Surrogate-model predictions

| formula | theory | work of separation [J/m²] |
|---|---|---|
| P4132 Mo3Al2C(100) on I4/mcm W5Si3(100) | estimated r2SCAN+rVV10 | 3.57 |